RhZnIn2 (P63/mmc), (11-20) surface
functional: ML-r2SCAN
surface energy: 0.9 J/m2

BePa2B10 (No. 139), (105) face
functional: ML-r2SCAN
surface energy: 2.1 J/m2

CaLi4Se3 (No. 166), (10-17) face
functional: ML-r²SCAN+rVV10
surface energy: 0.5 J/m2

Nd2Th3Al9 (Cmcm), (110) surface
functional: ML-PBEsol
surface energy: 1.3 J/m2